Estimates, from a fitted model

Columns: ML-estimated refractive index; ML-estimated shear modulus G [gigapascals]; ML-estimated enthalpy of formation [eV/atom]; ML-estimated linear thermal expansion coefficient [10⁻⁶/K]; ML-estimated bulk modulus [GPa]
Ca0.095Mg0.285Sr0.31Ba0.31F2 = 1.46 32.1 -4.09 19 63
S1.81SnSe0.19 = 2.81 22.0 -0.52 11 32.3
CaVH5CO7 = 1.67 26.2 -1.78 16 59
LiMgScGa2S6 = 2.34 26.7 -1.45 11 53
Na2NdH4ClO4 = 1.60 19.0 -1.95 20 36.2
Na2Zn3O(SeO4)3 = 1.68 25.1 -1.38 17 49.2
Tl2BaW2O8 = 2.04 18.7 -2.16 16 42.8
Sr3Bi2(SiO4)3 = 1.89 43.7 -2.79 11 80